At the ML-r2SCAN meta-GGA level, Al and Y on each other's sites in YHfAl4 (F-43m) (charge: 0) shows a formation energy of a close antisite pair of 2.71 eV.
According to ML-r2SCAN meta-GGA, the (112) surface of Y4ZrAg5 (P4/mmm) has a work function φ of 3.36 eV.